Surrogate-model predictions

cubic Ni3Ge(111) deposited on rhombohedral Sb(01-15); surrogate r²SCAN+rVV10; separation work 1.81 J/m2
Fm-3m Rh(110) on Amm2 BaTiO3(010); surrogate r²SCAN+rVV10 (remark: this method failed a lab check: work of separation); separation work 1.44 J/m2
Pd(111) on top of RuO2(101); surrogate r²SCAN+rVV10 (remark: this method has passed no lab check, and failed one on pairs that react); ideal work of separation (W_sep) 2.07 J/m2
hexagonal Nb4AlC3(0001) deposited on β-Ta2N(0001); surrogate r²SCAN+rVV10; separation work 5.86 J/m2
trigonal La2O3(0001) deposited on monoclinic BiO2(111); surrogate r²SCAN+rVV10; separation work 1.84 J/m2
hexagonal ZrB2(10-11) deposited on B2 YbIn(111); surrogate r²SCAN+rVV10; separation work 2.61 J/m2
R-3m Pt2Te3(0001) on P63/mmc Hf3Al3C5(0001); surrogate r²SCAN+rVV10; separation work 1.6 J/m2
α-V3S(110) deposited on cubic PtSn2(110); surrogate r²SCAN+rVV10; separation work 2.09 J/m2